Machine-learning estimates for possibly hypothetical materials

* Ra4Ca4MgZn3Se12 (space group Cc): ML-r²SCAN+rVV10 effective mass (holes) 1.5 m_0